Within ML-r²SCAN+rVV10 with HSE06 band edges, Re(0001) on PbWO4(101) (scheelite structure) is found to have an electron barrier of 1.70 eV.
Within ML-r²SCAN+rVV10, amorphous As0.55Se0.26Te0.14Al0.05 (remark: a learned potential made the glass) is found to have a density of 4.72 g/cm³.
Within ML-r2SCAN, Hf3Sc6Sn2C6Sb4 [Cm] is found to have an energy of formation of -0.80 eV/atom.
Within ML-r²SCAN+rVV10 with HSE06 band edges, tetragonal ZnAl2Te4(100) on hexagonal WS2(0001) is found to have a valence offset (film less substrate) of -0.89 eV.
Sc4HfSiO4(AsO4)4(130) [I41/a] was studied in ML-r2SCAN, where its ionization energy equals 7.45 eV.
Within ML-r²SCAN+rVV10 with HSE06 band edges, monolayer TiS3 on a NiTe2 electrode (remark: this method failed a lab check) is found to have an electron barrier of 0.31 eV.
amorphous As31Ag8S49Te12 was studied in ML-r²SCAN+rVV10 (remark: a learned potential made the glass), where its density equals 4.03 g/cm³.
TiSn3Se8 [Immm] was studied in ML-GW (G0W0 from r²SCAN), where its estimated band gap equals 0.81 eV.